Estimates from a network trained on simulations for real and hypothetical materials (not calculations).

[ML-DFT (r2SCAN)] Ce2AuRh2 (C2/m): volume-normalized absorption cross section of a small nanosphere in water (400–700 nm) = 12.0 μm²/μm³
[ML-r2SCAN+rVV10] Sc4GaTe4 (C2/m): volume-normalized absorption cross section of a small nanosphere in water (400–700 nm) = 12.9 μm²/μm³